ML-DFT-r2SCAN predicts that Y and Ta on each other's sites in O4TaY (Pnna, orthorhombic) (charge: 0) has a formation energy of a close antisite pair of 2.4 eV.
ML-DFT-r2SCAN gives Sb and Lu on each other's sites in LuO4Sb (C2/c, monoclinic) (charge: 0) a formation energy of a close antisite pair of 2.1 eV.
ML-DFT-r2SCAN predicts that Mn and O on each other's sites in MnO (P213, cubic) (charge: 0) has a formation energy of a close antisite pair of 8.8 eV.
ML-DFT-r2SCAN gives Sc and S on each other's sites in Sr2Sc3GaSe4S6 (I4mm) (charge: 0) a formation energy of a close antisite pair of 4.2 eV.